# Predictions of a model fitted to DFT for real and hypothetical materials (not calculations)

We ran ML-DFT-r2SCAN on Hf<sub>3</sub>Zn<sub>11</sub>Fe<sub>2</sub>IrPd<sub>2</sub> [I4/mmm] and found that its shear elastic modulus is 57 GPa.
When TeNiRh [Amm2] is calculated with ML-DFT-r2SCAN, the shear elastic modulus is 39.0 GPa.
We ran ML-DFT-r2SCAN on Ho<sub>2</sub>Mg<sub>3</sub>Ga<sub>6</sub>Al<sub>9</sub> [R-3m] and found that its shear elastic modulus is 34.3 GPa.
When Mg8Zn3CdTe12 [Imm2] is calculated with ML-r2SCAN+rVV10, the shear elastic modulus is 15.0 GPa.
We ran ML-DFT-r2SCAN on LiFeRh<sub>3</sub>Cu [Amm2] and found that its shear elastic modulus is 77 GPa.
When Hf<sub>10</sub>Sc<sub>5</sub>N<sub>19</sub> [P4/mnc] is calculated with ML-DFT-r2SCAN, the shear elastic modulus is 122 GPa.
When BeCoGaO<sub>4</sub> [Pnma] is calculated with ML-r2SCAN+U, the shear elastic modulus is 137 GPa.
We ran ML-r2SCAN+U+rVV10 on CaMo<sub>3</sub>F<sub>20</sub> [P2<sub>1</sub>/c] and found that its shear elastic modulus is 9.1 GPa.
When Mg<sub>5</sub>P<sub>3</sub> [R-3m] is calculated with ML-r2SCAN+rVV10, the shear elastic modulus is 26.3 GPa.
We ran ML-DFT-r2SCAN on CaSn<sub>2</sub>As<sub>2</sub> [R-3m] and found that its shear elastic modulus is 33.0 GPa.
When MgIn<sub>2</sub>SiN<sub>4</sub> [P4<sub>2</sub>/nnm] is calculated with ML-DFT-r2SCAN, the shear elastic modulus is 75 GPa.
We ran ML-DFT-r2SCAN on Dy3MgMnZnGe6Ru7 [P1] and found that its shear elastic modulus is 71 GPa.